These calculated values have been blurred a little, so none is exact

approximate HSE06 gives a complex of Mg replacing Hf and N replacing O (Mg$_{Hf}$–N$_{O}$) in monoclinic HfO$_2$ (space group P2$_1$/c) a pairing energy ((Mg$_{Hf}$-N$_{O}$)$^{-3}$ from Mg$_{Hf}^{-2}$ + N$_{O}^{-1}$, energy released on pairing) of -1.31 eV. approximate HSE06 gives a complex of Al replacing Ga and P replacing N (Al$_{Ga}$–P$_{N}$) in wurtzite GaN a pairing energy (neutral pair from neutral constituents, energy released on pairing) of 0.42 eV.